These calculated values have been blurred a little, so none is exact

Compound; Space group; Case; Method; Remark; Result
cubic Y2O3; Ia-3; interstitial H; approximate HSE06; -; (+/-) charge transition level above the VBM 3.54 eV
Si; -; gold–bismuth complex (Au_Si–Bi_Si); approximate HSE06; -; complex binding energy (p-type limit, EF = Ev, isolated defects minus complex) 0.17 eV
4H-SiC; P63mc; Al on Si's site next to a vacancy of Si; approximate HSE06; "Al_Si–v_Si(-4) may not be converged; Al_Si–v_Si can rearrange into a lower defect; v_Si can rearrange into a lower defect"; complex binding energy (Al_Si′ + V_Si′′′ -> (Al_Si-V_Si)′′′′, isolated defects minus complex) -1.01 eV
GaN; -; oxygen–oxygen complex (O_N–O_N); approximate HSE06; -; complex binding energy (p-type limit, EF = Ev, isolated defects minus complex) -0.23 eV